Surrogate-model predictions

According to surrogate r2SCAN+rVV10, W (111) (Pm3̄n)/RbNdS₂ (0001) (R3̄m) (remark: this method failed a lab check: work of separation) has an interface separation energy of 0.47 J m⁻².

According to surrogate r2SCAN+rVV10, CuPd (110)/wolframite-type MgWO₄ (010) (remark: this method failed a lab check: a work of adhesion's change between two substrates) has a work of interfacial separation per unit area of 0.8 J m⁻².

According to surrogate r2SCAN+rVV10, PdTe (101̄0) (P6₃/mmc)/Cu₃TaSe₄ (110) (P4̄3m) (remark: this method failed a lab check: work of separation) has an interface separation energy of 0.65 J m⁻².

According to surrogate r2SCAN+rVV10, ScB₂ (0001) (P6/mmm)/RuB₂ (110) (Pmmn) has an interface separation energy of 4.72 J m⁻².

According to surrogate r2SCAN+rVV10, Fm-3m Al(111) on Fm-3m VH2(111) has an interface separation energy of 1.81 J m⁻².

At the surrogate r2SCAN+rVV10 level, Pnma NiSi(111) on P6/mmm TiB2(0001) shows an interface separation energy of 5.05 J m⁻².

At the surrogate r2SCAN+rVV10 level, Ni₃S₂ (101̄1) (R32)/InSb (100) (F4̄3m) (remark: this method failed a lab check: work of separation) shows an interface separation energy of 0.81 J m⁻².

At the surrogate r2SCAN+rVV10 level, V₃B₂ (110) (P4/mbm)/MoB (001) (I4₁/amd) shows an interface separation energy of 6 J m⁻².

At the surrogate r2SCAN+rVV10 level, Im-3m Na(111) on Im-3m Fe(110) shows an interface separation energy of 1.56 J m⁻².

According to surrogate r2SCAN+rVV10, Im-3m Na(100) on R-3m Ba2NF(0001) (remark: this method failed a lab check: work of separation) has an interface separation energy of 0.42 J m⁻².

At the surrogate r2SCAN+rVV10 level, Cmcm ZrSi(010) on Pm-3m ScPt(110) shows an interface separation energy of 2.54 J m⁻².

At the surrogate r2SCAN+rVV10 level, ZnTe (110) (F4̄3m)/CdSe (110) (F4̄3m) shows an interface separation energy of 0.95 J m⁻².